Ba₅Mn₂P₇ [P1̄] | ML-r2SCAN meta-GGA | r2SCAN band gap without spin-orbit coupling 0.3 eV
Cs₂Cd(SO₃)₂ [R3̄m] | ML-r2SCAN meta-GGA | optical polarizability 18 Å³ per formula unit
BaRh₂(V₂O₇)₂ [P1̄] | ML-r²SCAN shifted to the HSE06 gap | long-wavelength limit of the optical refractive index n∞ 2.3
MgEr on top of InP(100) | ML-r²SCAN with HSE06 band edges (remark: this method failed a lab check; 4f levels left out) | EF − Ev at the interface 1.3 eV
CaFePS₄ [I4̄] | ML-r²SCAN and r²SCAN+rVV10 | refractive index n 2.4
GaSb/InSb₀.₃₁₂₅P₀.₆₈₇₅, strained to InP (001) | ML-HSE06 with spin–orbit coupling | predicted bandgap of InP₀.₆₈₇₅Sb₀.₃₁₂₅ 0.58 eV
B₂InIrO₈ [Cmmm] | ML-r2SCAN meta-GGA | magnon bandwidth W 92 meV
Pu3ScH4S16 [C2221] | ML-r²SCAN shifted to the HSE06 gap | nc(589 nm) 2.8
AgFeInF₆ [P4₂nm] | ML-r²SCAN+U shifted to the HSE06 gap | lowest photon energy with direct absorption coefficient α_dir ≥ 10 μm⁻¹ 5.7 eV
Tl₄PbU₃O₁₂ [Im3̄m] | ML-r²SCAN with spin–orbit coupling | r²SCAN energy gap with spin-orbit interaction 1.4 eV
SrLaAuTe₂S [Cmcm] | ML-r2SCAN meta-GGA | r2SCAN band gap without spin-orbit coupling 1.1 eV
CaHg₆Ge₁₀ [P3m1] | ML-r2SCAN meta-GGA | C11 81 GPa
TiV₄Pt₅ [P4/mmm] | ML-r2SCAN meta-GGA | TD 415 K
Ba₂CdIn₄Ga₃ [P4̄m2] | ML-r2SCAN meta-GGA | solar absorptance αs (opaque) 39 %
B₁₂H₈Cl₂Se₂ [P321] | ML-r²SCAN+rVV10 | TD 274 K
BaRh2YSn [I4mm] | ML-r2SCAN meta-GGA | C44 17 GPa